# Values estimated by a neural network (not first-principles results)

an ML model of a learned potential gives amorphous As38Y35Al27 oxide a ρ of 4.2 g cm⁻³. ML-r²SCAN+rVV10 with HSE06 band edges predicts that a Fe(110) contact to single-layer HfS₂ (remark: this method failed a lab check) has an electron injection barrier of 0.3 eV. ML-r2SCAN gives La₃NbN₄ (Pmn2₁) a free-carrier plasma frequency of 1.4 eV. ML-r2SCAN predicts that the amorphous SiO₂/crystalline Hf₃TiN₄ interface (remark: a learned potential made the glass) has a work of separation with slabs frozen at the interface geometry of 0.7 J m⁻². ML-r2SCAN gives the (001) surface of Pb2CdC2O7 (P-421m) an E_ads of OH (r2SCAN) of 2.0 eV. ML-r²SCAN+rVV10 gives C₁₂Cs₁₇ClO₃ (P1̄) a CBM effective mass of 1.4 m_e. ML-r2SCAN predicts that ZrAl₂ (P6/mmm) has a bulk modulus B of 115 GPa. ML-r2SCAN predicts that the amorphous ZrO₂/crystalline MoTiC₂ interface (remark: a learned potential made the glass) has a work of separation with slabs frozen at the interface geometry of 1.5 J m⁻².